Surrogate-model predictions

## wurtzite AlN, As substituting for N immediately neighbouring Sc occupying one Al site
ML-HSE06 results
energy gain upon As_N(+2) + Sc_Al(0) → As_N–Sc_Al(+2): 0.4 eV

## zinc-blende GaAs, F on As's site next to Se on As's site
ML-predicted HSE06 results
binding energy associated with F_As(0) + Se_As(+1) → F_As–Se_As(+1): 0.48 eV

## 4H-SiC, iron dopant on a carbon site paired with a vanadium dopant on a silicon site
surrogate HSE06 results
binding energy of the complex (energy cost of separating the pair) for neutral pair from neutral constituents: 1.43 eV

## polar orthorhombic HfO2, nearest-neighbor pair of a W_Hf substitution and sodium in place of one hafnium atom
ML-estimated HSE06 results
remark: shallow levels aren't counted
ε(-3/-4) referenced to the valence band edge: 5.3 eV

## bulk 2H-WS2, nearest-neighbour configuration of an interstitial K atom and one La atom in place of a host W atom
estimated HSE06 results
stabilization energy of the pair in La_W(-1) + K_i(+1) → La_W–K_i(0): 0.6 eV

## cubic CdTe, nearest-neighbour pair of Be on the Cd sublattice and interstitial H
ML-estimated HSE06 results
binding energy (positive if they attract) (Be_Cd(0) + H_i(+1) → Be_Cd–H_i(+1)): 0.37 eV

## Hf0.5Zr0.5O2 in hafnia's polar orthorhombic form, with Hf and Zr in alternate (001) planes, substitutional Sc on the Zr site in the first coordination shell of the W_Zr substitutional defect
ML-estimated HSE06 results
remark: shallow levels aren't counted
+2/+1 level relative to the VBM: 0.44 eV

## zinc-blende ZnS, W_Zn-V_Zn pair carrying total charge -3
ML-HSE06 results
diffusion barrier: 1.73 eV

## bixbyite In2O3, indium vacancy paired with a V_In vacancy
ML-predicted HSE06 results
Fermi-level-dependent binding energy at the host's own trapped hole's level: 0.28 eV

## α-Al2O3, Fe atom occupying an Al site paired with an extra, interstitial Ni atom
ML-estimated HSE06 results
remark: shallow levels aren't counted
thermodynamic 0/-1 level above the valence band: 4.89 eV

## quartz-type GeO2, nearest-neighbour pair of the C interstitial and the Y-on-Ge substitution
ML-HSE06 results
complex binding energy, Y_Ge(-1) + C_i(0) → Y_Ge–C_i(-1): 1.01 eV

## zinc-blende GaP, Ni_i defect and one C atom in an interstitial position on neighbouring sites
ML-estimated HSE06 results
binding energy (positive if they attract) (C_i(-2) + Ni_i(0) → C_i–Ni_i(-2)): 0.92 eV

## hafnon (HfSiO4), Mg on Hf's site next to N on O's site
estimated HSE06 results
remark: shallow levels aren't counted
+2/+1 charge-state transition energy above the VBM: 1.58 eV

## sinoite (Si2N2O), Al on Si's site next to La on Si's site
surrogate HSE06 results
remark: shallow levels aren't counted
ε(+1/0) − E_V: 0.46 eV

## Sc2O3 in Ia-3, migration of interstitial S, bixbyite, charge 0
surrogate r2SCAN results
migration barrier: 1.22 eV

## zinc-blende ZnTe, one Ni atom in place of a host Zn atom directly beside an extra Cu atom between lattice sites
estimated HSE06 results
remark: shallow levels aren't counted
transition level above valence band (0/-1): 1.38 eV